None of the values below was calculated or measured; each is a machine-learned estimate of what the named method would yield. Some random noise has been added.

Estimated bulk-to-interface transfer energy (dopant energy at the best interface site minus that in the semiconductor) for a single Sc interstitial at the buried interface of MgPd-covered Si(111) (remark: an idealized interface) (ML-predicted r2SCAN meta-GGA): -2.00 eV.
Going by ML-predicted r2SCAN meta-GGA, the segregation energy for the H interstitial at the plane of contact between NiZn (relaxed from COD 1538139) and Si(001) (remark: an idealized interface) should be about -1.19 eV.
According to ML-predicted r2SCAN meta-GGA, the bulk-to-interface transfer energy (dopant energy at the best interface site minus that in the semiconductor) for an interstitial Hf atom at the YPb2 (relaxed from COD 1523371)/Si(111) interface (remark: an idealized interface) equals -2.59 eV.
The ML-predicted r2SCAN meta-GGA number for the interfacial segregation energy (energy at the preferred interface site, taking the semiconductor interior as zero) of Te occupying one Si site at the interface between W and Si(111) (remark: an idealized interface) is -2.0 eV.
The ML-predicted r2SCAN meta-GGA prediction for the minimum segregation energy (interface minus semiconductor interior, at the most favourable site) of Al on the Si sublattice placed at the a-Y0.8Ta0.2O1.7-on-SiGe3(001) interface (remark: an idealized interface; a learned potential made the glass) is -0.2 eV.
In the case of a single W interstitial placed at the Hf3Ge2 (U3Si2 type)-on-Si(001) interface (remark: an idealized interface), the dopant segregation energy (positive if the dopant prefers the semiconductor interior to every interface site) from ML-predicted r2SCAN meta-GGA is -3.3 eV.
